Surrogate-model predictions

Compound, Method, Remark, Separation work [J m⁻²]
tetragonal CoPt(100)/rhombohedral calcium stannate (10-14), surrogate r2SCAN+rVV10, this method failed a lab check: work of separation, 1.58
Cmce LaOS(201) on R-3m Tl2O(0001), surrogate r2SCAN+rVV10, -, 0.42